Estimated by a model fitted to DFT

ML-estimated HSE06 predicts that a complex of a potassium atom occupying a hafnium site and tellurium at an oxygen site in ferroelectric orthorhombic HfO2 has a binding energy for all-neutral constituents of 3.65 eV. ML-HSE06 predicts that a nearest-neighbor pair of an extra, interstitial Fe atom and P on the Al site in α-Al2O3 [R-3c] has an energy gain upon P_Al(+2) + Fe_i(+2) → P_Al–Fe_i(+4) of -1.25 eV.